{"formula": "HfMo3O6", "sg": "P63/mcm", "case": "(10-12) surface", "xc": "ML-RPBE", "E_ad of C using RPBE [eV]": 2.78}
{"formula": "Hf2S(0001)/PbS(100)", "xc": "ML-r2SCAN+rVV10 with HSE06 band edges", "remark": "this method failed a lab check", "barrier height Φ_Bn [eV]": 0.13}
{"formula": "K3La2AcSe6", "sg": "C2/m", "case": "Ac on K's site", "xc": "ML-r2SCAN+rVV10 with HSE06 band edges", "remark": "further charges may be stable", "acceptor level (0/-) above E_v [eV]": 3.22}
{"formula": "trigonal Au2 Ge2 Mg1 Sr1", "sg": "P-3m1, trigonal", "xc": "ML-DFT-r2SCAN", "E_form [eV per atom]": -0.54}
{"formula": "Mo64P36 metallic glass (at.%)", "xc": "ML-DFT-r2SCAN", "remark": "a learned potential made the glass; the modulus is about 15% above a fully relaxed glass's", "Young's modulus [GPa]": 196}
{"formula": "monoclinic As14 Ba3", "sg": "P2_1/c, monoclinic", "case": "S_{As}", "xc": "ML-DFT-HSE06", "remark": "further charges may be stable", "acceptor level (0/-) above E_v [eV]": 1.34}
{"formula": "a-Ga14Ge10Te76 (at.%)", "xc": "ML-r2SCAN+rVV10", "remark": "a learned potential made the glass", "Young's modulus [GPa]": 21.7}
{"formula": "(210) tetragonal Ba3 Ni2 Si4 Zn2 surface", "sg": "P4/mmm, tetragonal", "xc": "ML-DFT-r2SCAN", "work function [eV]": 2.99}
{"formula": "(100) orthorhombic B1 Nb1 Ni1 surface", "sg": "Fmmm, orthorhombic", "xc": "ML-DFT-r2SCAN", "work function [eV]": 4.65}
{"formula": "monoclinic TeS2 (tellurium disulfide)", "sg": "C2/m, monoclinic", "case": "(001) surface, from the bulk band edges", "xc": "ML-DFT-HSE06", "VBM depth below vacuum [eV]": 5.55}
{"formula": "Zn2Sn2SbP3", "sg": "C2", "case": "P vacancy", "xc": "ML-DFT-HSE06", "remark": "further charges may be stable", "acceptor level (0/-) above E_v [eV]": 0.61}
{"formula": "monoclinic O6 Ra1 V2", "sg": "C2/c, monoclinic", "case": "Ra vacancy hopping, ion charge: 2, path: the easiest", "xc": "ML-r2SCAN on a learned potential's paths", "migration energy [eV]": 1.49}